Estimates, from a fitted model

Columns: ML-estimated compression modulus [GPa]; ML-estimated thermal conductivity [W/(m K)]
CsI$_5$Hg$_2$: 11.0, 0.283
Co(ClO3)2: 23.1, 2.28
KGd$_2$I$_2$: 22.4, 1.02
AlSO3F: 31.9, 4.08
Nb$_{1.7}$Ti$_{0.3}$AlC: 176, 25.4
Bi$_{0.1}$Sb$_{1.9}$Te$_3$: 36.7, 1.21
RbCoPO4: 42.1, 2.15
CaCrFeAl: 66, 8.3
Yb$_2$Ti$_2$Cu$_3$Rh$_6$O$_{19}$: 203, 3.70
Ca$_6$ZnCr$_6$Si$_6$S$_{28}$: 57, 1.35
Fe0.99V0.01B4: 252, 30.8
TmSbTe: 69, 12.2
Yb2Re5O13: 205, 6.1
NaP(SiO$_3$)$_2$: 58, 2.78
Ti$_3$Cr$_5$: 174, 38.7
KV$_8$N$_4$: 191, 17.8
Ca$_3$In$_{11}$: 41.7, 24.4
Ti$_{0.59}$Mn$_{0.41}$: 127, 13.2
HfTeO$_4$: 76, 2.14
In$_{1.8765}$Tm$_{0.2085}$S$_3$: 66, 1.38
P$_{13}$Si$_3$: 39.5, 8.3
YBrO: 42.9, 3.88
Li$_2$TaSiO$_5$: 102, 3.64
hexagonal Zn$_{0.98}$Mg$_{0.02}$ (P6$_3$/mmc): 66, 101